Properties predicted by machine learning for real and hypothetical materials:

## ZrHf2O6 in P4_2/mnm, Vac_Hf migration, ion charge: 2, path: the easiest
ML-HSE06 on a learned potential's paths results
migration barrier: 3.08 eV

## Zr6O2W in P4_2/mnm, neutral W vacancy defect (VW), W-rich
ML-r2SCAN results
formation energy: 1.93 eV

## Mg3V6Si8Ge4O36 in Cmm2
ML-r2SCAN+U results
shear modulus: 101 GPa

## V3MoO8 in Cm
ML-r2SCAN+U results
bulk modulus: 169 GPa

## Ni4WV15 in P4/mmm
ML-r2SCAN results
estimated band gap: 0.00 eV

## Ni(111)/CeO2(110) (fluorite type) interface
ML-r2SCAN+rVV10 with HSE06 band edges results
electron barrier: 0.90 eV

## Tl2YAcSe4 in P2/m
ML-HSE06 results
estimated band gap: 1.92 eV

## AcV2P2 (010) in C2/m
ML-r2SCAN results
adsorption energy of S by r2SCAN: -3.01 eV

## Co2TaB2 (112) in Pmc2_1
ML-r2SCAN results
surface energy: 2.97 J/m2

## BaGeTeO6 (11-22) in P312
ML-r2SCAN+rVV10 results
ionization potential: 6.58 eV

## InZnLa2 in Pmm2
ML-HSE06 results
estimated band gap: 0.00 eV

## TaPd3 on InGaP2(001)
ML-r2SCAN with HSE06 band edges results
remark: this method failed a lab check
electron barrier: 0.82 eV

## BiNO4 in P2_1/m, Pb dopant on a Bi site (PbBi), in the growth that favours it most
ML-r2SCAN with HSE06 band edges results
remark: further charges may be stable
formation energy with Fermi level in mid gap: 0.30 eV

## Ag3BiS3 in P2_12_12_1
ML-r2SCAN results
static dielectric constant: 16.3

## β-(AlxGa1−x)2O3 (x = 0.625)/β-(AlxGa1−x)2O3 (x = 0.375) heterojunction, pseudomorphic on β-AlGaO3(001)
an ML model of a dielectric-dependent hybrid with spin–orbit coupling results
remark: this method failed a lab check
electron barrier from the first layer into the second: -0.51 eV

## La6Si2Te3S in C2/m
ML-HSE06 results
estimated band gap: 0.00 eV

## amorphous Ta2O5-ZrO2-Al2O3 (31.4 mol% Ta2O5 and 11.4 mol% Al2O3, balance ZrO2)
ML-r2SCAN with HSE06's shift results
remark: a learned potential made the glass; this method failed a lab check
estimated Tauc gap: 4.86 eV

## interface between crystalline Nb3HfC4 and a-ZrO2, with 2 O/nm² at the interface
ML-r2SCAN results
remark: a learned potential made the glass
unrelaxed work of separation: 3.92 J/m²

## SnZnNa2Si4O12 in P2/c
ML-r2SCAN results
bulk modulus: 103 GPa

## amorphous Y0.54Si0.41Ti0.05OxNy (N/(N+O) = 0.05)
ML-HSE06 results
remark: a learned potential made the glass
estimated gap with tail states: 4.49 eV

## Zn2Si2AsP3 in C2, P vacancy defect (VP)
ML-DD-RSH-CAM results
remark: further charges may be stable
transition level above valence band (0/-1): 1.07 eV

## CaSr2As2 in P-3m1
ML-HSE06 results
electronic permittivity: 7.26

## Cd2Zn2Si3As6O in P1
ML-r2SCANh results
electronic permittivity: 9.3

## a-Nd0.7Y0.3O1.5 gate dielectric on 4H-SiC
ML-r2SCAN with hybrid band edges results
remark: a learned potential made the glass; this method failed a lab check; 4f levels left out
electron barrier: -0.22 eV

## SrMg3SiN4 in I41/a, N vacancy
ML-HSE06 results
remark: further charges may be stable
transition level above valence band (+1/0): 3.43 eV

## BiAlxSc1−xO3 (x = 0.75)/KTaxNb1−xO3 (x = 0.25) heterojunction, pseudomorphic on NdGaO3(001)
an ML model of a dielectric-dependent hybrid with spin–orbit coupling results
remark: this method failed a lab check
hole barrier from the first layer into the second: 0.76 eV

## cubic Ca(100) grown on monoclinic XeF3(010)
ML-r2SCAN+rVV10 results
remark: this method failed a lab check
work of separation: 6.35 J/m²

## ReTa15Y10Ge6S33 in Pm
ML-HSE06 results
estimated band gap: 0.42 eV

## W2NiO6 (100) in P2_1/c
ML-r2SCAN results
ionization potential: 5.55 eV

## Bi6SnInTi12Cs2 (0001) in R-3m
ML-r2SCAN+rVV10 results
surface energy: 0.19 J/m2

## InMg3Li (001) in Cmcm
ML-r2SCAN results
work function: 3.81 eV

## interface between crystalline Ta3MoN4 and a-HfO2
ML-r2SCAN results
remark: a learned potential made the glass
unrelaxed work of separation: 1.33 J/m²